Surrogate-model predictions for real and hypothetical materials

ML-r2SCAN+rVV10 predicts that ethylenediammonium tetrachlorocadmate [P3m1] has a K/G of 2.7. ML-r2SCAN meta-GGA gives In3N2 [R-3m] a K/G of 2.2. ML-r2SCAN+rVV10 gives Y4SiGaSe2 [I4/mmm] a K/G of 1.6. ML-r2SCAN meta-GGA predicts that SrTlF5 [C2/c] has a K/G of 2.7. ML-r2SCAN+U gives Co3LaO8 [Cc] a K/G of 2.2. ML-r2SCAN meta-GGA gives Ti3Zn3Ni2Au [Pmma] a K/G of 2.4. ML-r2SCAN meta-GGA gives Ba2Au6GaBi [C2/m] a K/G of 4.0. ML-r2SCAN meta-GGA gives Cr4SnC2S [P-6m2] a K/G of 1.6.